Compound & Symmetry & System & Method & Result \\
\hline
ScV$_{3}$O$_{9}$(100) surface & C2/c, #15 & - & an ML model of the study of adsorption in HSE06+D4 (starting from r²SCAN's structures) & adsorption energy of NH3 by HSE06+D4 -1.48 eV \\
BeCr5O8 & F-43m & (111) surface & ML-RPBE & adsorption energy of CO by RPBE -0.96 eV \\
Ru$_{4}$GaAl$_{4}$Te(100) surface & Amm2, #38 & - & ML-RPBE & adsorption energy of CO by RPBE -0.53 eV \\
AlTiN2 & R3m & (02-21) surface & ML-RPBE & adsorption energy of H by RPBE -0.67 eV \\
SnInTe & P-3m1 & (01-13) surface & ML-r2SCAN meta-GGA & adsorption energy of OH by r2SCAN -0.23 eV \\
Y5Ir2Au & I4/mcm & (101) surface & ML-RPBE & adsorption energy of N by RPBE -1.84 eV \\
W$_{2}$C(111) surface & Pbcn, #60 & - & an ML model of the study of adsorption in HSE06 (starting from r²SCAN's structures) & adsorption energy of H by HSE06 -1.14 eV \\
SrCoO$_{2}$(0001) surface & P3$_{1}$21, #152 & - & an ML model of the study of adsorption in HSE06 (starting from r²SCAN's structures) & adsorption energy of H by HSE06 -0.44 eV \\
Sr$_{2}$Ca$_{7}$Mg$_{2}$(11-3) surface & C2/m, #12 & - & ML-RPBE & adsorption energy of S by RPBE -3.14 eV \\
Ba$_{3}$CrNp$_{2}$O$_{9}$(10-12) surface & P-3m1, #164 & - & ML-RPBE & adsorption energy of CO by RPBE -0.54 eV \\
AgScInGaTe4 & I-4 & (100) surface & an ML model of the study of adsorption in HSE06+D4 (starting from r²SCAN's structures) & adsorption energy of CO by HSE06+D4 -0.46 eV \\
SrAl6As3P8 & P-1 & (100) surface & an ML model of the study of adsorption in HSE06+D4 (starting from r²SCAN's structures) & adsorption energy of S by HSE06+D4 -1.15 eV \\
Ca$_{2}$CuGe(001) surface & P2$_{1}$/m, #11 & - & ML-r2SCAN meta-GGA & adsorption energy of NH3 by r2SCAN -0.75 eV \\
CrMnB3 & Cmcm & (131) surface & ML-RPBE & adsorption energy of H by RPBE -0.40 eV \\
LiAu$_{3}$Al$_{4}$(010) surface & Cmce, #64 & - & ML-r2SCAN meta-GGA & adsorption energy of H by r2SCAN -0.29 eV \\
Li$_{3}$Mn$_{15}$Ir$_{6}$Pt$_{22}$(10-14) surface & R-3m, #166 & - & ML-RPBE & adsorption energy of S by RPBE -1.93 eV \\
HfZr$_{2}$As$_{2}$(110) surface & P4/mbm, #127 & - & ML-RPBE & adsorption energy of C by RPBE 1.15 eV \\
Y$_{2}$Ru$_{5}$AlGe$_{2}$(211) surface & P4/mbm, #127 & - & ML-r2SCAN meta-GGA & adsorption energy of H2O by r2SCAN -0.99 eV \\
Rh$_{4}$Mo$_{5}$(110) surface & I4/mmm, #139 & - & an ML model of the study of adsorption in HSE06+D4 (starting from r²SCAN's structures) & adsorption energy of S by HSE06+D4 -3.06 eV \\
CaSc$_{2}$Te$_{4}$(0001) surface & R-3m, #166 & - & an ML model of the study of adsorption in HSE06 (starting from r²SCAN+rVV10's structures) & adsorption energy of CO by HSE06 -0.11 eV \\
Co$_{9}$Si$_{4}$B$_{2}$(110) surface & I-42m, #121 & - & ML-RPBE & adsorption energy of H by RPBE -0.44 eV \\
Rb$_{2}$Pd$_{9}$Pt$_{4}$Rh$_{2}$Te$_{30}$(001) surface & Cm, #8 & - & ML-r2SCAN meta-GGA & adsorption energy of OOH by r2SCAN 3.63 eV \\
CaRhO3 & P21/m & (001) surface & ML-RPBE & adsorption energy of O by RPBE 2.66 eV \\
GdRhAg(210) surface & Pnma, #62 & - & ML-r2SCAN meta-GGA & adsorption energy of S by r2SCAN -2.41 eV \\
NiFe & R-3m & (0001) surface & ML-r2SCAN meta-GGA & adsorption energy of F by r2SCAN -0.68 eV \\
K$_{2}$Hf$_{2}$O$_{7}$(010) surface & Cmcm, #63 & - & an ML model of the study of adsorption in HSE06 (starting from r²SCAN's structures) & adsorption energy of H by HSE06 -0.05 eV \\
NiPd$_{4}$Ge(001) surface & P4/nmm, #129 & - & ML-r2SCAN meta-GGA & adsorption energy of Cl by r2SCAN -1.00 eV \\
YCuGa3 & I4mm & (105) surface & an ML model of the study of adsorption in HSE06 (starting from r²SCAN's structures) & adsorption energy of H by HSE06 -0.28 eV \\
MnCuSi(100) surface & Pnma, #62 & - & an ML model of the study of adsorption in HSE06 (starting from r²SCAN's structures) & adsorption energy of OH by HSE06 -0.62 eV \\
Rb$_{3}$TaPo$_{2}$S$_{2}$(110) surface & Fmm2, #42 & - & an ML model of the study of adsorption in HSE06 (starting from r²SCAN+rVV10's structures) & adsorption energy of O by HSE06 1.01 eV \\
Ti$_{4}$B$_{2}$N(10-14) surface & R-3m, #166 & - & ML-RPBE & adsorption energy of H by RPBE -1.20 eV \\
ThPdO$_{4}$(20-1) surface & C2/m, #12 & - & ML-RPBE & adsorption energy of N by RPBE 2.20 eV \\